Estimates, from a fitted model

Columns: ML-estimated enthalpy of formation ΔH_f [eV/atom]; ML-estimated highest phonon frequency [cm-1]; ML-estimated coefficient of thermal conductivity [W m⁻¹ K⁻¹]; ML-estimated volume per atom [Å³]
OsBi2, 0.20, 170, 2.81, 24.4
Pr0.92Cr0.08 (Fm-3m), -0.04, 140, 3.83, 33.2
RbBrCl2, -1.2, 320, 0.56, 32.2
Nd2Al0.7Si2.5N3.5O3.3, -2.5, 1100, 3.56, 12.83
Ga2Ni0.94Co0.06O4 (P4122), -2.0, 740, 6.0, 10.14
CaMoF8, -3.0, 790, 1.48, 14.04
AuC5S4Br4, 0.12, 1500, 1.55, 23.1
Ni51Zr14, -0.46, 300, 19.8, 12.75
Sr3Br2O2, -2.9, 380, 1.96, 23.4
AgKS2, -0.64, 360, 0.85, 24.9
KAu, -0.26, 100, 4.94, 30.5
KErBr4, -2.1, 200, 0.80, 34.4
Fe0.8Zr0.2N0.91, -0.56, 670, 12.4, 9.91
CeDy2HO4, -3.4, 970, 2.20, 13.69
Eu2Mo3H2Te2O17, -2.1, 1400, 1.82, 13.49
AgO3, 0.13, 920, 5.4, 13.10
MgSiSO6, -2.5, 1300, 4.53, 11.04
RbPrF4, -4.0, 380, 2.20, 16.63
Rb3Ga2As3O12, -1.9, 950, 2.29, 16.04
Hg2Cs6 (P21/c), -0.10, 110, 3.19, 82.3
ScSb2, -0.70, 210, 16.0, 24.2
AuAs2, -0.02, 220, 15.0, 20.1
K2NaEuCl6, -2.3, 270, 1.31, 29.1
Pd0.2Mn0.8O2, -1.6, 730, 10.1, 9.91